(111) copper(II) hexafluorosilicate surface in P-1, no. 2, from the bulk band edges | ML-hybrid DFT (HSE06) | ionization potential (IP) 10.29 eV
Ga0.875In0.125N–AlN heterointerface, coherently strained to (10−10)-oriented In0.25Al0.75N | ML-HSE06 + SOC (remark: this method failed a lab check) | conduction-band edge of AlN above that of In0.125Ga0.875N 1.49 eV
rhombohedral Fe2O3(0001)/α-SeO2(100) interface | ML-r2SCAN+rVV10 with HSE06 band edges | valence-band edge of Fe2O3 above that of SeO2 3.31 eV
Ca2O6SnW in P2_1/c, no. 14 | ML-hybrid DFT (HSE06) | estimated energy band gap 1.77 eV